Q: What does ML-DFT-r2SCAN give for the (10-10) surface plane of Sb<sub>3</sub>IrCu<sub>2</sub>V<sub>3</sub> in P-62m, hexagonal?
A: The specific surface energy is 0.93 J/m2.

Task: estimate the ML-DFT-r2SCAN result for the (100) surface plane of magnesium bismuth oxide MgBi<sub>2</sub>O<sub>4</sub> in Fd-3m, cubic.
Answer: specific surface energy 0.39 J/m2

Task: estimate the ML-DFT-r2SCAN result for the (0001) surface plane of Zr-Sn-Ga compound Zr<sub>2</sub>Sn<sub>3</sub>Ga in R-3m, rhombohedral.
Answer: specific surface energy 0.72 J/m2

Task: estimate the ML-DFT-r2SCAN result for the (0001) surface plane of strontium aluminum germanide SrAl<sub>3</sub>Ge<sub>3</sub> in R-3, rhombohedral.
Answer: specific surface energy 0.65 J/m2

Q: What does ML-r²SCAN+U+rVV10 give for the (3-1-21) surface plane of Ni(NO<sub>3</sub>)<sub>2</sub> in R-3, rhombohedral?
A: The specific surface energy is 0.37 J/m2.

Task: estimate the ML-DFT-r2SCAN result for the (001) surface plane of Zr-Rh-Zn compound Zr<sub>2</sub>Rh<sub>4</sub>Zn<sub>3</sub> in C2/m, monoclinic.
Answer: specific surface energy 1.61 J/m2

Q: What does ML-r²SCAN+rVV10 give for the (011) surface of Na3LiTl4Cu4Br12 in Ccce?
A: The specific surface energy is 0.27 J/m2.

Q: What does ML-DFT-r2SCAN give for the (010) surface plane of Ni<sub>2</sub>GeSb in Pmma, orthorhombic?
A: The specific surface energy is 1.03 J/m2.

Q: What does ML-DFT-r2SCAN give for the (20-1) surface of CsScSe2 in C2/c?
A: The specific surface energy is 0.18 J/m2.

Q: What does ML-DFT-r2SCAN give for the (110) surface plane of Zr<sub>2</sub>Ti<sub>4</sub>Si<sub>3</sub>B in C2/c, monoclinic?
A: The specific surface energy is 2.21 J/m2.

Task: estimate the ML-DFT-r2SCAN result for the (100) surface of Bi7Pt2Te2 in Imm2.
Answer: specific surface energy 0.32 J/m2

Task: estimate the ML-DFT-r2SCAN result for the (100) surface plane of SmPtZr<sub>4</sub>GeTaO<sub>16</sub> in P2, monoclinic.
Answer: specific surface energy 1.40 J/m2

Q: What does ML-DFT-r2SCAN give for the (20-1) surface plane of magnesium platinum niobium oxide Mg<sub>5</sub>PtNb<sub>12</sub>O<sub>36</sub> in C2/m, monoclinic?
A: The specific surface energy is 0.96 J/m2.

Q: What does ML-DFT-r2SCAN give for the (110) surface plane of Ti-Co-Zn-Al compound TiCoZnAl in F-43m, cubic?
A: The specific surface energy is 1.97 J/m2.

Task: estimate the ML-DFT-r2SCAN result for the (30-32) surface plane of Sc-Co-Ir-Sn compound Sc<sub>3</sub>CoIr<sub>2</sub>Sn<sub>3</sub> in P-62m, hexagonal.
Answer: specific surface energy 1.44 J/m2

Task: estimate the ML-DFT-r2SCAN result for the (10-2) surface of FePt in P21/c.
Answer: specific surface energy 1.85 J/m2